Estimated by a model fitted to DFT

Q: What does surrogate r²SCAN+rVV10 give for Fm-3m Rh(111) on I-42d CaGeN2(101) (remark: this method failed a lab check: work of separation)?
A: The work of separation is 2.5 J m-2.

Q: What does surrogate r²SCAN+rVV10 give for AgBr(110)/InGaP2(112) [zincblende (110)]?
A: The work of separation is 1.16 J m-2.